Machine-learning estimates, not calculations

crystal; system; theory; migration barrier [eV]
GaAs; vacancy-mediated Fe diffusion on the Ga sublattice, triply negative; ML-predicted r2SCAN; 1.96